Rough figures, taken from calculations and perturbed at random

crystal; symmetry; case; functional; result
InGaZnO4; P2/m; pair made of Ga-site Sn and O-site N (SnGa–NO), ordered mixed crystal; approximate HSE06 hybrid DFT; complex binding energy (N(O)′ + Sn(Ga)• → (N(O)–Sn(Ga))×, positive if bound) 0.94 eV
ZrSiO4; I41/amd; Ag migration by the interstitial mechanism, zircon-type, charge +1; approximate r2SCAN meta-GGA; [0 0 1] migration barrier 0.38 eV
cubic Y2O3; Ia-3; pair made of an O-site vacancy and Y-site Hf (VO–HfY); approximate HSE06 hybrid DFT; complex binding energy (Hf(Y)′ + V(O)′ → (Hf(Y)–V(O))′′, positive if bound) 0.22 eV
TiC; Fm-3m; F migration by the interstitial mechanism, rock-salt; approximate r2SCAN meta-GGA; migration barrier for 3D diffusion 3.9 eV